Machine-learning estimates, not calculations

Calculations on a pair made of N in an interstitial position and a La atom occupying a Hf lattice site (Nᵢ–La_Hf) in HfO₂ (Pca2₁) with ML-estimated HSE06 hybrid DFT (remark: shallow levels aren't counted) yield an ε(0/2−) − Ev of 2.78 eV. With ML-estimated HSE06 hybrid DFT, we obtain for a pair made of Cu in an interstitial position and a Ga atom occupying a Si lattice site (Cuᵢ–Ga_Si) in 4H-SiC (P6₃mc) a pair binding energy (n-type limit, EF = Ec, positive means attraction) of -0.13 eV.